Estimated by a model fitted to DFT

| Compound | Case | Theory | Pair binding energy for S_{Ge}⁰ + Te_{Ge}⁺² + 2 e⁻ → (S_{Ge}-Te_{Ge})⁰ (positive = bound) [eV] |
|---|---|---|---|
| Ge | S on a lattice site neighboring Te on a lattice site | estimated DFT-HSE06 | 1.67 |